Compound & Space group & Case & Functional & Formation energy E_f [eV] \\
\hline
HoCuSn & C2, No. 5 & neutral Cu vacancy, at the Cu-rich extreme & ML-r2SCAN & 0.7 \\